Predictions of a model fitted to DFT for possibly hypothetical materials (not first-principles results):

compound, space group, theory, remark, highest zone-center phonon [cm⁻¹]
Li2BaMg(PO4)2, "I4/mmm, No. 139", ML-DFT (r2SCAN), without LO-TO splitting, 1092
ordered InSe0.5S2.5, "P1, No. 1", ML-r2SCAN+rVV10, without LO-TO splitting, 420
Ba2SnO4, "Pbam, No. 55", ML-DFT (r2SCAN), without LO-TO splitting, 565
MnTiF6, "R-3, No. 148", ML-r2SCAN+U, without LO-TO splitting, 628
NaMn2(SeO4)2(OH)2, C2/m, ML-DFT (r2SCAN), without LO-TO splitting, 3363
Na4TaN3, "Ibca, No. 73", ML-DFT (r2SCAN), without LO-TO splitting, 843
HoAuMo, "F-43m, No. 216", ML-DFT (r2SCAN), without LO-TO splitting, 189
La3Zr8GaC4, Ama2, ML-DFT (r2SCAN), without LO-TO splitting, 520
NbBiO4, Cmcm, ML-r2SCAN+U, without LO-TO splitting, 868
Ra2ZnSb2, Ibam, ML-r2SCAN+rVV10, without LO-TO splitting, 162
BaRa3Mn4O12, R-3m, ML-r2SCAN+U, without LO-TO splitting, 719
MgMoO4, "P2/c, No. 13", ML-r2SCAN+U, without LO-TO splitting, 898
CdSeO4·H2O, "P2_1/c, No. 14", ML-DFT (r2SCAN), without LO-TO splitting, 3358
NH4Cl, "P4/nmm, No. 129", ML-r2SCAN+rVV10, without LO-TO splitting, 3486
Sc2W2O9, "Pbcn, No. 60", ML-DFT (r2SCAN), without LO-TO splitting, 935
Ba3Al2CuNi6O16, P1, ML-r2SCAN+U, without LO-TO splitting, 778
CuGe3O7, "Cc, No. 9", ML-hybrid DFT (HSE06), without LO-TO splitting, 908
Rb6Ce2CoBr14, "P-1, No. 2", ML-r2SCAN+U+rVV10, without LO-TO splitting, 195
Li3In2SnI2Br9, "Cm, No. 8", ML-r2SCAN+rVV10, without LO-TO splitting, 307
Y3SbTe6, "R3m, No. 160", ML-r2SCAN+rVV10, without LO-TO splitting, 190
Ba2MnSnO6, P-1, ML-r2SCAN+U, without LO-TO splitting, 740
Ca2PtC2, "I4/mmm, No. 139", ML-DFT (r2SCAN), without LO-TO splitting, 1453
Li4CaSn3Pd4, "P2_1, No. 4", ML-r2SCAN+rVV10, without LO-TO splitting, 357
Cd3Te18S26O13, "Pbam, No. 55", ML-DFT (r2SCAN), without LO-TO splitting, 755
FrSe3, "C2, No. 5", ML-r2SCAN+rVV10, without LO-TO splitting, 249
CrNi6Al, "P4/mmm, No. 123", ML-DFT (r2SCAN), without LO-TO splitting, 340
CaAlF5, "P2_12_12_1, No. 19", ML-DFT (r2SCAN), without LO-TO splitting, 702
LuHfCo2Si2B4, "Pnma, No. 62", ML-DFT (r2SCAN), without LO-TO splitting, 818
TaNbBBrO8, "R3m, No. 160", ML-DFT (r2SCAN), without LO-TO splitting, 1228
SrLaInS4, "P2_1, No. 4", ML-r2SCAN+rVV10, without LO-TO splitting, 356
MnReSbO7, "Pnc2, No. 30", ML-r2SCAN+U, without LO-TO splitting, 897
Cs6H5C4Cl3F6, "C2/m, No. 12", ML-r2SCAN+rVV10, without LO-TO splitting, 2852